Estimates for ideal, clean interfaces

1. film of chalcopyrite-type CuPN$_{2}$(100) on rhombohedral MgTiO$_{3}$(0001): ML-r2SCAN+rVV10 work of separation 1.86 J/m2
2. film of hexagonal WC(10$\bar{1}$1) on cubic YMg(110): ML-r2SCAN+rVV10 work of separation 3.15 J/m2
3. film of cubic LaH$_{2}$(111) on tetragonal Zr$_{2}$Ni(110): ML-r2SCAN+rVV10 work of separation 1.97 J/m2
4. film of cubic PbTiO$_{3}$(100) on tetragonal Cu$_{2}$S(101): ML-r2SCAN+rVV10 work of separation 0.67 J/m2
5. TiAl(101) bonded to ZrSiO$_{4}$(101): ML-r2SCAN+rVV10 (remark: this method failed a lab check: a work of adhesion's change between two substrates) work of separation 1.73 J/m2
6. P6/mmm AlB2(10-12) on Pm-3m ZrRh3(100): ML-r2SCAN+rVV10 work of separation 4.86 J/m2
7. Pd(001) on Y2Si2O7(110) (thortveitite structure): ML-r2SCAN+rVV10 (remark: this method failed a lab check: a work of adhesion's change between two substrates) work of separation 1.16 J/m2
8. I4/mmm NbGa3(112) on R3m MoS2(0001): ML-r2SCAN+rVV10 (remark: this method failed a lab check: work of separation) work of separation 0.6 J/m2
9. P6/mmm ThIr5(11-21) on P4/mbm Nb3B2(110): ML-r2SCAN+rVV10 work of separation 5.31 J/m2
10. film of rhombohedral RbLaO$_{2}$(10$\bar{1}$4) on mullite-type Bi$_{2}$Al$_{4}$O$_{9}$(010): ML-r2SCAN+rVV10 work of separation 0.61 J/m2
11. film of monoclinic HfTe$_{3}$(001) on orthorhombic BaB$_{2}$Se$_{6}$(001): ML-r2SCAN+rVV10 (remark: this method failed a lab check: work of separation) work of separation 0.28 J/m2
12. film of bcc Mo(111) on cubic Rb$_{2}$Te(111): ML-r2SCAN+rVV10 (remark: this method failed a lab check: work of separation) work of separation 0.81 J/m2